Estimates for ideal, clean interfaces

Compound	Method	Remark	Work of interfacial separation [J m⁻²]
cubic LaRu₂(100)/tetragonal AgGaSe₂(101) interface	ML-r²SCAN+rVV10	this method failed a lab check: work of separation	2.31
hexagonal Co(0001)/orthorhombic Pd₇Se₄(010) interface	ML-r²SCAN+rVV10	-	2.66